# Surrogate-model predictions for materials that may not exist

Calculations on the Ga0.875Al0.125As/Ga0.9375Al0.0625As interface, (001) orientation, at the in-plane lattice constant of GaP with ML-HSE06 + SOC (remark: this method failed a lab check) yield a CBO (second layer − the first layer) of 0.0 eV.
Calculations on the Si/Ga0.25Al0.75As interface, (001) orientation, at the in-plane lattice constant of Si0.5Ge0.5 with ML-HSE06 + SOC (remark: this method failed a lab check) yield a CBO (second layer − the first layer) of 0.6 eV.
With ML-HSE06 + SOC, we obtain for the Hg0.25Mg0.75S0.75Se0.25/Ga0.9375Al0.0625As interface, (001) orientation, at the in-plane lattice constant of GaAs (remark: this method failed a lab check) a CBO (second layer − the first layer) of 0.3 eV.
Calculations on the In0.1875Al0.625Ga0.1875As/Ga0.8125In0.1875Sb interface, (001) orientation, at the in-plane lattice constant of InP with ML-HSE06 + SOC (remark: this method failed a lab check) yield a CBO (second layer − the first layer) of 0.0 eV.
Calculations on the Ga0.4375In0.5625As/Al0.3125In0.6875As interface, (001) orientation, at the in-plane lattice constant of GaSb with ML-HSE06 + SOC (remark: this method failed a lab check) yield a CBO (second layer − the first layer) of 0.3 eV.
Calculations on the GaSb0.9375As0.0625/Ga0.25Al0.75Sb interface, (001) orientation, at the in-plane lattice constant of In0.875Al0.125As with ML-HSE06 + SOC (remark: this method failed a lab check) yield a CBO (second layer − the first layer) of 0.4 eV.
With ML-HSE06 + SOC, we obtain for the GaSb0.375As0.625/Mg0.9375Hg0.0625S interface, (001) orientation, at the in-plane lattice constant of GaAs (remark: this method failed a lab check) a CBO (second layer − the first layer) of 0.1 eV.
With ML-HSE06 + SOC, we obtain for the Ga0.75In0.25Sb/Al0.4375Ga0.5625As0.5Sb0.5 interface, (001) orientation, at the in-plane lattice constant of InAs (remark: this method failed a lab check) a CBO (second layer − the first layer) of 0.1 eV.
Calculations on In0.8125Al0.1875As/In0.5625Al0.4375As on InP(001) with ML-HSE06 + SOC (remark: this method failed a lab check) yield a CBO (second layer − the first layer) of 0.3 eV.
Calculations on the In0.4375Al0.5625As0.375Sb0.625/Ga0.8125Al0.1875Sb interface, (110) orientation, at the in-plane lattice constant of In0.375Ga0.625Sb with ML-HSE06 + SOC (remark: this method failed a lab check) yield a CBO (second layer − the first layer) of 0.0 eV.
Calculations on In0.25Ga0.75As0.1875Sb0.8125/GaAs0.125Sb0.875 on InAs(001) with ML-HSE06 + SOC (remark: this method failed a lab check) yield a CBO (second layer − the first layer) of 0.1 eV.
With ML-HSE06 + SOC, we obtain for the Al0.4375In0.5625As/AlSb0.6875P0.3125 interface, (001) orientation, at the in-plane lattice constant of In0.125Al0.875Sb (remark: this method failed a lab check) a CBO (second layer − the first layer) of 0.4 eV.